Neither calculated nor measured, every value below is a machine-learned model's estimate of what the named method would find. Some random noise has been added.

We report the ML-predicted HSE06 binding energy (separated minus paired, all defects neutral) for the Mn interstitial with a single O interstitial as its nearest neighbour in Ge (Fd-3m) as about 0.5 eV.
Modelling a vacancy whose nearest neighbours include one Ge in Si (Fd-3m) with the Sc_i defect attached with ML-predicted HSE06, one finds that the interstitial detachment energy (cost of moving the added interstitial far from the cluster, all species neutral) is about 3.27 eV.
Checked the ML-predicted HSE06 binding energy (neutral pair relative to its separate neutral parts, positive if bound) for the 1NN complex of the Cr-on-Ge substitution with one Ru atom in an interstitial position in germanium and got 2.09 eV.
In the ML-predicted HSE06 description of substitutional Mo adjacent to Nb at a site normally held by Ge in Ge, the defect-pair binding energy (all species neutral, positive for attraction) is 1.91 eV.
The binding energy (neutral pair relative to its separate neutral parts, positive if bound) obtained with ML-predicted HSE06 for the As_Ge substitutional defect with Sr substituting for Ge as its nearest neighbour in Ge (Fd-3m) is 1.84 eV.
Q: What is the ML-predicted HSE06 complex binding energy (sum of the two neutral formation energies minus that of the neutral pair) for a defect pair in silicon with interstitial Pd next to Li at an interstitial site? A: about 0.9 eV.
We consider a defect pair in silicon with the S interstitial next to substitutional Cd, for which the ML-predicted HSE06 binding energy (energy released when two neutral defects form a neutral pair) is 1.5 eV.
Turning to substitutional Ag adjacent to one Cl atom in place of a host Si atom in silicon, the ML-predicted HSE06 defect binding energy (pair and separate parts all uncharged, positive means bound) amounts to 2.53 eV.
What does ML-predicted HSE06 give for the neutral complex binding energy of a substitutional Ni atom immediately neighbouring interstitial Nb in Ge (Fd-3m)? 1.99 eV.
The predicted binding energy of the added interstitial for one S atom in an interstitial position bound to a vacancy decorated with two As on adjacent substitutional sites in Si (Fd-3m) (remark: all defects neutral), using ML-predicted HSE06, is 3.5 eV.
This section concerns Mn on the Ge sublattice with a substitutional Br atom as its nearest neighbour in germanium (remark: all defects neutral), whose defect-defect binding energy in ML-predicted HSE06 is 1.57 eV.
For the association energy (energy released on pairing, with all species neutral) for the nearest-neighbour configuration of the Zr_Si substitutional defect and Zn substituting for Si in SiGe, the ML-predicted HSE06 value is 0.4 eV.
The entry for the first-neighbour pair formed by the Nb_Si substitutional defect and one Fe atom in an interstitial position in silicon records the ML-predicted HSE06 association energy (energy released on pairing, with all species neutral) as 1.90 eV.
What does ML-predicted HSE06 give for the binding energy (energy released when two neutral defects form a neutral pair) of Zn on the Ge sublattice directly beside the Ti_Ge substitutional defect in Ge? about 0.6 eV.
For the pair binding energy (energy of the isolated neutral defects minus that of the neutral pair) of S substituting for Ge and a single Ga atom replacing Ge side by side in Ge, ML-predicted HSE06 yields about 1.8 eV.
